Properties predicted by machine learning for materials that may not exist (not calculations)

Formula & Symmetry & Case & Theory & Remark & Result \\
\hline
SnNb2O6 & P-31m & - & ML-r2SCAN & - & energy of formation -2.51 eV/atom \\
AlFe2CoBr12 & C2/m & - & ML-r2SCAN+U+rVV10 & - & hole mass 3.6 m_e \\
K0.5Na0.5TaO3/Ba0.5Ca0.5ZrO3 on KTaO3(001) & - & - & an ML model of a dielectric-dependent hybrid + spin-orbit coupling & this method failed a lab check & hole barrier from the first layer into the second 0.23 eV \\
Bi(0001) on BAs(110) (zinc blende structure) & - & - & ML-r2SCAN+rVV10 with HSE06 band edges & - & electron barrier 1.30 eV \\
amorphous Sn73Te27 oxide & - & - & ML-r2SCAN+rVV10 & a learned potential made the glass & formation energy -1.60 eV/atom \\
Zn$_{0.125}$Cd$_{0.875}$Se$_{0.625}$Te$_{0.375}$/CdTe heterojunction on CdTe(001) & - & - & ML-HSE06 + spin-orbit coupling & this method failed a lab check & electron barrier from the first layer into the second 0.43 eV \\
Zn$_2$CuY$_3$ & Cmmm & - & ML-r2SCAN & - & predicted band gap 0.00 eV \\
P$_2$RuN$_5$F$_6$ & P$\bar{1}$ & - & ML-r2SCAN+rVV10 & - & hole mass 16.1 m_e \\
Si5H6S3O4 & Iba2 & - & ML-r2SCAN+rVV10 & - & shear modulus 8.9 GPa \\
tetragonal TaAs(101) deposited on cubic Na$_2$S(111) & - & - & ML-r2SCAN+rVV10 with HSE06 band edges & this method failed a lab check & electron barrier 0.81 eV \\
K$_2$RbBO$_3$ & P2$_1$ & - & ML-r2SCAN & - & hole mass 11.5 m_e \\
NbGdCaBaO$_6$ & P222 & - & ML-r2SCAN & - & static permittivity 35.2 \\
SnKPO$_4$ & P2$_1$/c & at a temperature of 300 K & ML-r2SCAN & - & isotopically pure lattice thermal conductivity 0.80 W/(m K) \\
Ru(0001) contact to 1L MoSi$_2$N$_4$ & - & - & ML-r2SCAN+rVV10 with HSE06 band edges & this method failed a lab check & electron barrier 0.35 eV \\
Gd8Mg7SiO24 & P-1 & (02-3) surface & ML-r2SCAN & - & ionization energy 5.86 eV \\
RaCaCl2F2 & Cmc21 & - & ML-HSE06, on the structure from r2SCAN & - & electronic permittivity in HSE06 2.64 \\